Surrogate-model predictions (not simulated directly)

[ML-r2SCAN+rVV10 with HSE06 band edges] Fe₃Al(100) [Fm3̄m]/SiC₂N₄(110) [Pn3̄m] (remark: this method failed a lab check): electron injection barrier = 2.84 eV
[ML-r2SCAN+rVV10 with HSE06 band edges] TiAl(110) [P4/mmm]/BaB₂O₄(112̄0) [R3c] (remark: this method failed a lab check): electron injection barrier = 1.56 eV
[ML-r2SCAN+rVV10 with HSE06 band edges] Na(110) [Im3̄m]/InGaO₃(112̄0) [P6₃/mmc] (remark: this method failed a lab check): electron injection barrier = -0.12 eV
[ML-r2SCAN+rVV10 with HSE06 band edges] Mo₂C(010) [Pbcn]/CaCrO₄(100) [I4₁/amd] (remark: this method failed a lab check): electron injection barrier = 0.28 eV
[ML-r2SCAN+rVV10 with HSE06 band edges] Tm(101̄1) [P6₃/mmc]/Rb₂O(100) [Fm3̄m] (remark: this method failed a lab check; 4f levels left out): electron injection barrier = 2.13 eV
[ML-r2SCAN+rVV10 with HSE06 band edges] I4/mcm W5Si3(100) on Cmc21 Rb2Se3(110) (remark: this method failed a lab check): electron injection barrier = 0.88 eV
[ML-r2SCAN+rVV10 with HSE06 band edges] NbN(101̄0) [P6̄m2]/GaN(101̄0) [P6₃mc] (remark: this method failed a lab check): electron injection barrier = 1.48 eV
[ML-r2SCAN+rVV10 with HSE06 band edges] P63/mmc NiSb(10-10) on C2/c YNbO4(010) (remark: this method failed a lab check): electron injection barrier = 1.47 eV
[ML-r2SCAN+rVV10 with HSE06 band edges] Y₂C₃(110) [I4̄3d]/GeO₂(101̄1) [P3₁21] (remark: this method failed a lab check): electron injection barrier = 0.20 eV
[ML-r2SCAN+rVV10 with HSE06 band edges] I41/amd Zr9S2(001) on Pmn21 Te2SO7(010) (remark: this method failed a lab check): electron injection barrier = 2.20 eV
[ML-r2SCAN+rVV10 with HSE06 band edges] PtIn₂(110) [Fm3̄m]/Li₂CN₂(213) [I4/mmm] (remark: this method failed a lab check): electron injection barrier = 2.79 eV
[ML-r2SCAN+rVV10 with HSE06 band edges] Cu₃Al(001) [Pmmn]/AlGaN₂(100) [Pmc2₁] [wurtzite (11-20)] (remark: this method failed a lab check): electron injection barrier = 2.02 eV
[ML-r2SCAN+rVV10 with HSE06 band edges] Sb(0001) [R3̄m]/SrO(100) [Fm3̄m] (remark: this method failed a lab check): electron injection barrier = 3.54 eV
[ML-r2SCAN+rVV10 with HSE06 band edges] LaMg(100) [Pm3̄m]/LiNbO₃(112̄0) [R3c] (remark: this method failed a lab check): electron injection barrier = 0.46 eV
[ML-r2SCAN+rVV10 with HSE06 band edges] Fm-3m ScAs(100) on I4/mmm SrO2(001) (remark: this method failed a lab check): electron injection barrier = 2.52 eV
[ML-r2SCAN+rVV10 with HSE06 band edges] Fm-3m Pd(100) on Fm-3m HfO2(111) (remark: this method failed a lab check): electron injection barrier = 2.53 eV
[ML-r2SCAN+rVV10 with HSE06 band edges] Ta₂Ni(101) [I4/mcm]/AlInAs₂(001) [P4̄m2] [zincblende (100)] (remark: this method failed a lab check): electron injection barrier = 0.64 eV
[ML-r2SCAN+rVV10 with HSE06 band edges] Ni(111) [Fm3̄m]/CrSi₂(101̄0) [P6₂22] (remark: this method failed a lab check): electron injection barrier = 1.18 eV
[ML-r2SCAN+rVV10 with HSE06 band edges] P63/mmc Ti2AlC(0001) on I4/mmm Sr4Sb2O(001) (remark: this method failed a lab check): electron injection barrier = -0.20 eV
[ML-r2SCAN+rVV10 with HSE06 band edges] Ti(0001) [P6₃/mmc]/Ac₂O₃(0001) [P3̄m1] (remark: this method failed a lab check): electron injection barrier = 0.81 eV
[ML-r2SCAN+rVV10 with HSE06 band edges] Rh₂P(111) [Fm3̄m]/NaErS₂(101̄4) [R3̄m] (remark: this method failed a lab check; 4f levels left out): electron injection barrier = 1.18 eV
[ML-r2SCAN+rVV10 with HSE06 band edges] CuAl₂(110) [I4/mcm]/ZrO₂(110) [Pca2₁] (remark: this method failed a lab check): electron injection barrier = 1.06 eV
[ML-r2SCAN+rVV10 with HSE06 band edges] NbIr(100) [P4/mmm]/SiO₂(001) [P4₃2₁2] (remark: this method failed a lab check): electron injection barrier = 3.04 eV
[ML-r2SCAN+rVV10 with HSE06 band edges] CaTi₂O₄(001) [Cmcm]/CdS(112̄0) [P6₃mc] (remark: this method failed a lab check): electron injection barrier = -0.18 eV
[ML-r2SCAN+rVV10 with HSE06 band edges] P42/n Nb3Si(100) on I4/mmm Sr2TiO4(001) (remark: this method failed a lab check): electron injection barrier = 0.00 eV
[ML-r2SCAN+rVV10 with HSE06 band edges] Nb(110) [Im3̄m]/RbSmSe₂(101̄4) [R3̄m] (remark: this method failed a lab check; 4f levels left out): electron injection barrier = 0.31 eV
[ML-r2SCAN+rVV10 with HSE06 band edges] Im-3m Mo(100) on F-43m InSb(100) (remark: this method failed a lab check): electron injection barrier = -0.06 eV
[ML-r2SCAN+rVV10 with HSE06 band edges] Co₂FeAl(110) [Fm3̄m]/Cu₂ZnGeTe₄(100) [I4̄] (remark: this method failed a lab check): electron injection barrier = 0.36 eV
[ML-r2SCAN+rVV10 with HSE06 band edges] I41md TaAs(101) on P42/mnm TiO2(100) (remark: this method failed a lab check): electron injection barrier = 0.45 eV
[ML-r2SCAN+rVV10 with HSE06 band edges] TiN(100) [Fm3̄m]/GaN(112̄0) [P6₃mc] (remark: this method failed a lab check): electron injection barrier = 0.83 eV
[ML-r2SCAN+rVV10 with HSE06 band edges] Cmcm ZrSi2(010) on Pnma Sb2S3(100) (remark: this method failed a lab check): electron injection barrier = 0.58 eV
[ML-r2SCAN+rVV10 with HSE06 band edges] Ccce AuSn4(010) on Pnma BiF3(100) (remark: this method failed a lab check): electron injection barrier = 1.35 eV